Predictions of a model fitted to DFT for real and hypothetical materials (not simulated directly)

At the ML-r²SCAN level, the (10-12) surface of ZnSiTeO6 in P-31c shows a specific surface energy of 1.03 J/m2.